Machine-learning estimates for real and hypothetical materials (not first-principles results):

O12V6Ga (Im-3, #204) was studied in ML-GGA-PBEsol, where its estimated VBM–CBM gap equals 0.00 eV.

Within ML-r²SCAN+rVV10, Rh (111)/ZrC (001) (rock salt type) (remark: this method failed a lab check) is found to have a W_sep of 3.57 J/m2.